# Surrogate-model predictions for known or invented materials (not first-principles results)

We ran ML-DFT (r2SCAN) on ReB2 (space group R-3m, no. 166) and found that its elastic constant C13 is 152 GPa.
When Hf2NbAl (space group P4/mmm) is calculated with ML-DFT (r2SCAN), the elastic constant C13 is 101 GPa.
When Ba2YInTe5 (space group Cmc2_1, no. 36) is calculated with ML-r²SCAN+rVV10, the elastic constant C13 is 24 GPa.
We ran ML-DFT (r2SCAN) on Sc3Mn2Ge4 (space group C2/m, no. 12) and found that its elastic constant C13 is 34 GPa.
When CrRh6Au (space group P4/mmm, no. 123) is calculated with ML-DFT (r2SCAN), the elastic constant C13 is 179 GPa.
We ran ML-r²SCAN+U+rVV10 on Cs3FeI5 (space group I4/mcm, no. 140) and found that its elastic constant C13 is 7 GPa.
When Mo2As3Rh3O4F22 (space group P6_3, no. 173) is calculated with ML-DFT (r2SCAN), the elastic constant C13 is 12 GPa.
When NdRh2Si2 (space group I4/mmm, no. 139) is calculated with ML-DFT (r2SCAN), the elastic constant C13 is 96 GPa.
When ZrTiRh (space group Cmcm, no. 63) is calculated with ML-DFT (r2SCAN), the elastic constant C13 is 118 GPa.
When MgTa2O6 (space group C2/m, no. 12) is calculated with ML-DFT (r2SCAN), the elastic constant C13 is 78 GPa.
When Cs2CaAg3SbTe5 (space group C2/m, no. 12) is calculated with ML-r²SCAN+rVV10, the elastic constant C13 is 20 GPa.
We ran ML-DFT (r2SCAN) on Ra4(HF2)(PF6)3F4 (space group P-1, no. 2) and found that its elastic constant C13 is 22 GPa.
When Ta2MnSe4S2 (space group C2/m, no. 12) is calculated with ML-r²SCAN+rVV10, the elastic constant C13 is 20 GPa.
We ran ML-DFT (r2SCAN) on HgSr2CaSi2O8 (space group P-3m1, no. 164) and found that its elastic constant C13 is 62 GPa.
When CaFeBP2O8(OLi)2 (space group C2/c, no. 15) is calculated with ML-r²SCAN+U, the elastic constant C13 is 62 GPa.
When Co2Ti2Si (space group P-3m1, no. 164) is calculated with ML-DFT (r2SCAN), the elastic constant C13 is 103 GPa.